Estimated by a model fitted to DFT

* HfZrO4 (Pc), Sc on the Zr sublattice directly beside one Be atom in an interstitial position, an ordered alloy: surrogate HSE06 binding energy (positive if they attract) (Sc_Zr(-1) + Be_i(-2) → Sc_Zr–Be_i(-3)) -0.06 eV
* zinc-blende GaAs, Cu on Ga's site next to Mg on Ga's site: ML-HSE06 binding energy (Fermi level at the conduction band's bottom) -0.55 eV
* 4H-SiC, complex of Ba on the Si site and S at a C site: ML-HSE06 energy lowering upon pairing, Ba_Si(-2) + S_C(+2) → Ba_Si–S_C(0) 2.57 eV
* wurtzite GaN (P63mc), complex of the N vacancy and a Li atom at an interstitial site: ML-HSE06 stabilization energy of the pair in v_N(+1) + Li_i(+1) → v_N–Li_i(+2) -0.19 eV
* monoclinic HfO2, complex of a Cd atom occupying a Hf site and Li in place of one Hf atom: surrogate HSE06 binding energy (positive if they attract) (Cd_Hf(-2) + Li_Hf(-1) → Cd_Hf–Li_Hf(-3)) 0.33 eV
* sinoite (Si2N2O), manganese atom at an interstitial site beside a La_Si substitution: ML-HSE06 binding energy of the neutral pair 3.66 eV
* h-BN (P63/mmc), complex of Nb substituting for B and an extra, interstitial Be atom: ML-predicted HSE06 binding energy of the pair in charge state +2 1.51 eV
* InGaZnO4 (P2/m), nearest-neighbour pair of the V_In defect and one As atom in place of a host O atom, an ordered alloy: ML-predicted HSE06 binding energy, neutral complex from neutral partners 5.43 eV
* monoclinic ZrO2 (P21/c), Mn at a site normally held by Zr and Mn substituting for Zr side by side: surrogate HSE06 pair binding energy (Mn_Zr(-2) + Mn_Zr(-1) → Mn_Zr–Mn_Zr(-3)) -0.09 eV
* C (Fd-3m), Si_C-N_i pair: surrogate HSE06 binding energy (attraction positive) for Si_C(0) + N_i(+1) → Si_C–N_i(+1) 0.74 eV
* wurtzite AlN, 1NN complex of Fe occupying one Al site with an empty N lattice site: ML-predicted HSE06 neutral complex dissociation energy 2.61 eV
* zinc-blende SiGe, first-neighbour pair formed by interstitial F and substitutional Al on the Si site, an ordered alloy: estimated HSE06 binding energy (positive if they attract) (Al_Si(-1) + F_i(-1) → Al_Si–F_i(-2)) -0.21 eV